{"compound": "rhombohedral AlGe2P", "space_group": "R3m", "method": "ML-r2SCAN meta-GGA", "effective longitudinal optical phonon frequency [meV]": 46}
{"compound": "monoclinic Al2Ni3O8", "space_group": "C2/m", "method": "ML-r²SCAN+U", "effective longitudinal optical phonon frequency [meV]": 76}
{"compound": "triclinic Ba3Sc2O6", "space_group": "P-1", "method": "ML-r2SCAN meta-GGA", "effective longitudinal optical phonon frequency [meV]": 52}
{"compound": "CdAl2Se4", "space_group": "Fd-3m", "method": "ML-r2SCAN meta-GGA", "effective longitudinal optical phonon frequency [meV]": 37}